# Predictions of a model fitted to DFT for real and hypothetical materials (not simulated directly)

When Fe2Mn2S9 in P21/c is calculated with ML-HSE06, the estimated minimum direct band gap with spin-orbit coupling is 1.08 eV.

When O3 Pt1 Zn1 in No. 161 is calculated with ML-GW (G₀W₀@r²SCAN), the estimated minimum direct band gap with spin-orbit coupling is 2.23 eV.

We ran ML-r²SCAN on Al2 Ca3 F12 in No. 14 and found that its estimated minimum direct band gap with spin-orbit coupling is 7.91 eV.

We ran ML-HSE06 on Cs1 Fr3 P3 S8 Se4 Ta1 in No. 87 and found that its estimated minimum direct band gap with spin-orbit coupling is 2.63 eV.